Machine-learning estimates for known or invented materials

Calculations on the tungsten–antimony anti-site defect pair in WSb2 in Pa-3 (charge: 0) with ML-r2SCAN meta-GGA yield an energy to exchange two nearby atoms of 3.87 eV.
Calculations on Ir and Mg on each other's sites in YbMg2B2Ir2Rh5 in P4/mbm (charge: 0) with ML-r2SCAN meta-GGA yield an energy to exchange two nearby atoms of 1.84 eV.
With ML-r2SCAN meta-GGA, we obtain for the oxygen–rubidium anti-site defect pair in rubidium perchlorate in P6_3mc (charge: 0) an energy to exchange two nearby atoms of 4.61 eV.
Calculations on the nitrogen–oxygen anti-site defect pair in Mn2PO4N in Pna2_1 (charge: 0) with ML-r²SCAN+U yield an energy to exchange two nearby atoms of 1.50 eV.